Estimated by a model fitted to DFT

1. P4/nmm Ta2Se(001) on Pm-3m CuAu3(110): estimated r2SCAN+rVV10 work of separation 0.9 J/m²
2. orthorhombic P(010) on trigonal BaMg2P2(10-11): estimated r2SCAN+rVV10 work of separation 0.5 J/m²
3. Li(110) on BeO(11−20) (wurtzite structure): estimated r2SCAN+rVV10 (remark: this method failed a lab check: a work of adhesion's change between two substrates) work of separation 0.8 J/m²
4. tetragonal TiAl(110) on rutile-type RuO2(110): estimated r2SCAN+rVV10 work of separation 5.1 J/m²
5. columbite-type CaNb2O6(100) on orthorhombic AlInN2(100) [wurtzite (11-20)]: estimated r2SCAN+rVV10 work of separation 1.1 J/m²
6. cubic SiC2N4(111) on trigonal SrMg2Sb2(0001): estimated r2SCAN+rVV10 work of separation 1.1 J/m²
7. orthorhombic Nb3B4(001) on tetragonal MoSi2(001): estimated r2SCAN+rVV10 work of separation 4.8 J/m²
8. orthorhombic Pd3Te2(010) on tetragonal YSi2(103): estimated r2SCAN+rVV10 work of separation 2.2 J/m²
9. tetragonal MnIr(110) on cubic ZrO2(111): estimated r2SCAN+rVV10 (remark: this method failed a lab check: work of separation) work of separation 1.5 J/m²
10. Immm V3B4(001) on I41/amd Sn(110): estimated r2SCAN+rVV10 work of separation 3.1 J/m²
11. Pbcn FeAl3Si2(001) on Im-3m Mo(110): estimated r2SCAN+rVV10 work of separation 4.3 J/m²
12. fluorite-type DyH2(111) on cubic ErSb(100): estimated r2SCAN+rVV10 work of separation 1.3 J/m²